Surrogate-model predictions

According to ML-r2SCAN+rVV10, NaTaO3(001) (orthorhombic perovskite structure) with a TiAl(101) overlayer (remark: this method failed a lab check: a work of adhesion's change between two substrates) has a W_sep of 1.83 J/m2.